Machine-learning estimates, not calculations

## diamond cubic Si, Ag occupying one Si site and Mg at a site normally held by Si side by side
ML-HSE06 results
fixed-charge binding energy for Ag_Si(0) + Mg_Si(0) → Ag_Si–Mg_Si(0): 2.11 eV

## 3C-SiC, As occupying one C site as a nearest neighbour of substitutional Sc on the Si site
estimated HSE06 results
neutral-state association energy: 2.42 eV

## wurtzite GaN [P63mc], nearest-neighbor pair of tungsten substituting for gallium and a S_N substitution
estimated HSE06 results
remark: shallow levels aren't counted
transition level below conduction band (+1/0): 0.08 eV

## β-Ga2O3, complex of Zn on the Ga site and an O interstitial
ML-HSE06 results
reaction energy gain for Zn_Ga(-1) + O_i(-2) → Zn_Ga–O_i(-3): -0.63 eV

## h-BN, complex of O on the N site and a Na atom at an interstitial site
ML-predicted HSE06 results
remark: shallow levels aren't counted
thermodynamic charge transition level (+1/0) from the valence band: 3.29 eV

## monoclinic HfO2, P substituting for Hf next to substitutional Y on the Hf sublattice
ML-predicted HSE06 results
complex binding energy, P_Hf(-1) + Y_Hf(-1) → P_Hf–Y_Hf(-2): 0.08 eV

## In0.5Ga0.5As, with In and Ga in alternate (001) planes (the real alloy is mostly random), complex of substitutional C on the As site and the Li_i defect at nearest-neighbour separation
ML-HSE06 results
binding energy evaluated at mid-gap: 0.33 eV

## SiGe, ordered as zinc blende (the real alloy is random), Au at a Ge site next to a Cu_i interstitial
ML-HSE06 results
remark: shallow levels aren't counted
CBM-referenced depth of ε(0/-1): 0.42 eV

## zinc-blende GaP, complex of a nitrogen atom occupying a phosphorus site and an extra, interstitial nickel atom
ML-predicted HSE06 results
binding energy (positive if they attract) (N_P(0) + Ni_i(0) → N_P–Ni_i(0)): 0.29 eV

## monoclinic ZrO2 [P21/c], Fe_Zr-Lu_Zr pair
ML-HSE06 results
pair binding energy (Fe_Zr(-2) + Lu_Zr(-1) → Fe_Zr–Lu_Zr(-3)): -0.3 eV

## anatase TiO2, iron atom occupying a titanium site next to an extra, interstitial iron atom
estimated HSE06 results
binding energy (attraction positive) for Fe_Ti(+1) + Fe_i(+3) + h⁺ → Fe_Ti–Fe_i(+5): -0.2 eV

## α-Al2O3 [R-3c], Fe on Al's site next to Ga on O's site
ML-estimated HSE06 results
energy lowering upon pairing, Fe_Al(0) + Ga_O(+5) → Fe_Al–Ga_O(+5): 0.76 eV

## InGaZnO4 [P2/m], complex of an Al_Ga substitution and Ca at an In site, an ordered alloy
ML-predicted HSE06 results
binding energy of the pair in charge state 0: 0 eV

## α-quartz SiO2 [P3221], Cr_i-K_i pair
surrogate HSE06 results
energy gain upon Cr_i(+2) + K_i(+1) → Cr_i–K_i(+3): -1.42 eV

## zinc-blende AlAs [F-43m], Sr on Al's site next to interstitial C
ML-estimated HSE06 results
pair binding energy at total charge 0: 0.97 eV